At the ML-HSE06 with spin–orbit coupling level, Si0.78125Ge0.09375Sn0.125/Si on GaAs(001) (remark: this method failed a lab check) shows a VBO (Si₀.₇₈₁₂₅Ge₀.₀₉₃₇₅Sn₀.₁₂₅ relative to Si) of 0.2 eV.